Ba3SrCa2Se2O12 (P1)
functional: ML-DFT (r2SCAN)
remark: without LO-TO splitting
ω_max(Γ): 752 cm-1

Ba2CdS3 (Fdd2)
functional: ML-r2SCAN+rVV10
remark: without LO-TO splitting
ω_max(Γ): 295 cm-1

Rb3Sr2SbO6 (C2/m)
functional: ML-DFT (r2SCAN)
remark: without LO-TO splitting
ω_max(Γ): 533 cm-1

MnSc2IrO8 (Cmmm)
functional: ML-r2SCAN+U
remark: without LO-TO splitting
ω_max(Γ): 770 cm-1